Estimates for ideal, clean interfaces

compound; functional; remark; ideal work of separation [J m-2]
P63/mcm Y5Si3(10-10) on I4/mcm CuAl2(110); estimated r2SCAN+rVV10; -; 2.5
Co (0001) (P6_3/mmc) on top of YB12 (111) (Fm-3m); estimated r2SCAN+rVV10; -; 5.49
YPd3 (100) (Pm-3m) on top of SmRh (111) (Pm-3m); estimated r2SCAN+rVV10; -; 3.34
TmTl (110) (Pm-3m) on top of Ta2AlC (0001) (P6_3/mmc); estimated r2SCAN+rVV10; -; 3.17
P63/m Nb3S4(10-10) on R-3c Ga2O3(10-11); estimated r2SCAN+rVV10; this method failed a lab check: work of separation; 1.53
HfSi2 (010) (Cmcm) on top of Zr5Ge3 (10-10) (P6_3/mcm); estimated r2SCAN+rVV10; -; 4.09
Ta-terminated ε-Fe2N-structured Ta2N (0001) with a La (001) overlayer; estimated r2SCAN+rVV10; this method has passed no lab check, and failed one on pairs that react; 2.96
Pm-3m RbHgF3(110) on I-42d AgInTe2(110); estimated r2SCAN+rVV10; -; 1.08
Tl (10-10) (P6_3/mmc) on top of B6O (01-12) (R-3m); estimated r2SCAN+rVV10; this method failed a lab check: work of separation; 1.56
P-31m Ta2N(0001) on R-3 In6WO12(0001); estimated r2SCAN+rVV10; this method failed a lab check: work of separation; 3.53
Si-terminated 312 MAX-structured Ti3SiC2 (0001) with a Re (0001) overlayer; estimated r2SCAN+rVV10; this method has passed no lab check, and failed one on pairs that react; 4.56
Ag3Sn (001) (Pmmn) on top of Ho2O2Se (01-11) (P-3m1); estimated r2SCAN+rVV10; this method failed a lab check: work of separation; 0.78
SrPd5 (10-10) (P6/mmm) on top of CoAsS (010) (Pca2_1); estimated r2SCAN+rVV10; this method failed a lab check: work of separation; 1.91
AlB2 (0001) (P6/mmm) on top of YOF (01-12) (R-3m); estimated r2SCAN+rVV10; this method failed a lab check: work of separation; 0.88
CoO-terminated delafossite-structured PtCoO2 (01−11) with a Rh (001) overlayer; estimated r2SCAN+rVV10; this method has passed no lab check, and failed one on pairs that react; 2.98
NbRu (111) (P4/mmm) on top of KMgH3 (110) (Pm-3m); estimated r2SCAN+rVV10; this method failed a lab check: work of separation; 2.19